Formula  Space group  Method  Direct absorption onset at α = 10 μm⁻¹ [eV]
monoclinic lithium tetrabromopalladate (Li₂PdBr₄)  C2/m  ML-r2SCAN shifted to the HSE06 gap + SOC  3.11
Ge17H14O3  Cmc21  ML-r2SCAN+rVV10 shifted to the HSE06 gap  2.74